Surrogate-model predictions

At the ML-estimated r2SCAN+rVV10 level, the Hf(0001)/YF3(111) (β-YF3 type) interface (remark: this method failed a lab check: a work of adhesion's change between two substrates) shows an ideal work of separation of 1.3 J/m2.

According to ML-estimated r2SCAN+rVV10, P63/mmc BN(0001) on a R3c Ag3AsS3(11-20) substrate has an ideal work of separation of 0.3 J/m2.